Approximate values from a learned model for known or invented materials:

| compound | symmetry | case | method | remark | result |
|---|---|---|---|---|---|
| Mg(OH)2 | C2/m, #12 | - | ML-r2SCAN+U+rVV10 | - | heat of formation -1.9 eV per atom |
| cubic yttrium dihydride (111)/tetragonal lead titanate (100) interface | - | - | ML-r2SCAN+rVV10 | this method failed a lab check | ideal work of separation (W_sep) 1.7 J/m2 |
| RbYF4 | P4/mmm, #123 | - | ML-r2SCAN+U | - | hole effective mass mp* 5 mₑ |
| Mg2NiAlPO3 | P4/nmm, #129 | - | ML-r2SCAN | - | shear modulus G 88 GPa |
| Hg0.625Zn0.3125Mg0.0625Te/cadmium telluride heterojunction, strained to CdTe (001) | - | - | ML-HSE06+SOC | this method failed a lab check | valence-band edge of Hg0.625Zn0.3125Mg0.0625Te above that of CdTe 0.3 eV |
| cubic indium antimonide (110) with a tetragonal InGaP2 (112) [zincblende (110)] overlayer | - | - | ML-r2SCAN+rVV10 with HSE06 band edges | - | valence-band edge of InGaP2 above that of InSb -0.5 eV |
| Hf2Cu/silicon (110) Schottky junction | - | - | ML-r2SCAN with HSE06 band edges | this method failed a lab check | Ec − EF at the interface 0.3 eV |
| SrRh2 | Fd-3m | (331) surface | ML-r2SCAN+rVV10 | - | E_surf 1.5 J/m2 |